Machine-learning estimates, not calculations

[ML-HSE06] monoclinic HfO2, P-Al pair (P_Hf–Al_Hf): binding energy (positive if bound) for (Al_Hf-P_Hf) (q = +2) from Al_Hf (q = +1) + P_Hf (q = +1) = 0.68 eV
[ML-predicted r²SCAN] 3C-SiC, migration of the Na_C–v_C pair, q=+1: migration barrier = 5.4 eV